Estimates for ideal, clean interfaces

hexagonal Zr(10-11) deposited on tetragonal AgGaSe<sub>2</sub>(103); ML-predicted r²SCAN+rVV10 (remark: this method failed a lab check: work of separation); work per unit area to separate the interface into two free surfaces 2.8 J/m²
pyrite-type PdSb<sub>2</sub>(100) deposited on tetragonal InGaSb<sub>2</sub>(001) [zincblende (100)]; ML-predicted r²SCAN+rVV10 (remark: this method failed a lab check: work of separation); work per unit area to separate the interface into two free surfaces 1 J/m²
Pnma HfSi(001) on Fm-3m Al(111); ML-predicted r²SCAN+rVV10; work per unit area to separate the interface into two free surfaces 2.2 J/m²
antifluorite Mg<sub>2</sub>Si(110) deposited on cubic ZnAl<sub>2</sub>O<sub>4</sub>(110); ML-predicted r²SCAN+rVV10; work per unit area to separate the interface into two free surfaces 1.4 J/m²
cubic Ca(111) deposited on tetragonal TaP(101); ML-predicted r²SCAN+rVV10; work per unit area to separate the interface into two free surfaces 2.9 J/m²
tetragonal AgYTe<sub>2</sub>(001) deposited on monoclinic TaON(100); ML-predicted r²SCAN+rVV10; work per unit area to separate the interface into two free surfaces 1.1 J/m²
α-V<sub>2</sub>C(010) deposited on bcc Ta(110); ML-predicted r²SCAN+rVV10; work per unit area to separate the interface into two free surfaces 5.3 J/m²
hexagonal LaCu<sub>2</sub>(10-10) deposited on cubic ZnS(111)A; ML-predicted r²SCAN+rVV10 (remark: this method failed a lab check: work of separation); work per unit area to separate the interface into two free surfaces 1.7 J/m²
pyrite-type CuS<sub>2</sub>(100) deposited on cubic BaSnO<sub>3</sub>(110); ML-predicted r²SCAN+rVV10 (remark: this method failed a lab check: work of separation); work per unit area to separate the interface into two free surfaces 0.8 J/m²
β′-TaRu(111) deposited on body-centered tetragonal In(001); ML-predicted r²SCAN+rVV10; work per unit area to separate the interface into two free surfaces 3.1 J/m²
Pt(001) on CoSi2(110) (fluorite structure); ML-predicted r²SCAN+rVV10 (remark: this method has passed no lab check, and failed one on pairs that react); reversible work per unit area to separate the interface into two free surfaces 4.7 J/m²
Ti(0001)–Sn-terminated SrSnO<sub>3</sub>(010) interface; ML-predicted r²SCAN+rVV10 (remark: this method failed a lab check: a work of adhesion's change between two substrates); reversible work per unit area to separate the interface into two free surfaces 5.4 J/m²
orthorhombic Mo<sub>2</sub>C(010) deposited on trigonal Ta<sub>2</sub>C(10-10); ML-predicted r²SCAN+rVV10; work per unit area to separate the interface into two free surfaces 5.5 J/m²
tetragonal TiSb<sub>2</sub>(112) deposited on hexagonal InN(11-20); ML-predicted r²SCAN+rVV10 (remark: this method failed a lab check: work of separation); work per unit area to separate the interface into two free surfaces 1.9 J/m²
kagome CoSn(0001) deposited on anti-ThCr2Si2-type Gd<sub>2</sub>BiO<sub>2</sub>(103); ML-predicted r²SCAN+rVV10; work per unit area to separate the interface into two free surfaces 1.8 J/m²
L12 CuAu<sub>3</sub>(100) deposited on CsCl-type YbIn(100); ML-predicted r²SCAN+rVV10; work per unit area to separate the interface into two free surfaces 2.9 J/m²